These calculated values have been blurred a little, so none is exact

approximate HSE06 gives substitutional Cl on the C sublattice next to Sc at a Si site in 4H-SiC a pair binding energy at total charge +2 of 2.29 eV.